Estimates for ideal, clean interfaces

When Pm-3m Ti3AlC(110) on P21/m Nb2Se3(10-1) is calculated with ML-estimated r2SCAN+rVV10, the work of separation is 2.85 J/m². When hexagonal Hf5Al3N(10-10)/fluorite CaF2(110) is calculated with ML-estimated r2SCAN+rVV10 (remark: this method failed a lab check: work of separation), the work of separation is 0.82 J/m². When HfO2(010) [Pbca]/rhombohedral Bi2Te2Se(0001) is calculated with ML-estimated r2SCAN+rVV10, the work of separation is 0.38 J/m². When fcc Ag(110)/pyrochlore Gd2Sn2O7(110) is calculated with ML-estimated r2SCAN+rVV10 (remark: this method failed a lab check: work of separation), the work of separation is 0.74 J/m². When cubic SnF3(100)/cubic KMnF3(100) is calculated with ML-estimated r2SCAN+rVV10, the work of separation is 0.64 J/m². When R-3m RbLuSe2(0001) on Fd-3m C(110) is calculated with ML-estimated r2SCAN+rVV10, the work of separation is 0.54 J/m². When P6222 NbGe2(10-10) on Pm-3m RuAl(110) is calculated with ML-estimated r2SCAN+rVV10, the work of separation is 3.41 J/m². We ran ML-estimated r2SCAN+rVV10 on cubic CsBr(110)/orthorhombic GdAlO3(001) and found that its work of separation is 0.44 J/m². We ran ML-estimated r2SCAN+rVV10 on hexagonal MoTe2(0001)/rhombohedral RbNdO2(0001) and found that its work of separation is 0.29 J/m². When D022 NbGa3(112)/cubic LaRh2(110) is calculated with ML-estimated r2SCAN+rVV10, the work of separation is 3.13 J/m². When P-3m1 BaMg2P2(0001) on F-43m AlP(111)A is calculated with ML-estimated r2SCAN+rVV10, the work of separation is 1.33 J/m². We ran ML-estimated r2SCAN+rVV10 on bcc Mo(111)/rhombohedral BaTiO3(11-20) (remark: this method failed a lab check: work of separation) and found that its work of separation is 1.92 J/m². We ran ML-estimated r2SCAN+rVV10 on tetragonal Ni2B(110)/orthorhombic Cs2S3(110) (remark: this method failed a lab check: work of separation) and found that its work of separation is 0.95 J/m². When Al3Sc(111)/MgO(110) is calculated with ML-estimated r2SCAN+rVV10 (remark: this method failed a lab check: a work of adhesion's change between two substrates), the work of separation is 1.7 J/m². We ran ML-estimated r2SCAN+rVV10 on hexagonal Nb5N6(0001)/rhombohedral As(0001) and found that its work of separation is 1.78 J/m². When cubic TmAu(110)/hexagonal NiAs(10-10) is calculated with ML-estimated r2SCAN+rVV10, the work of separation is 2.62 J/m².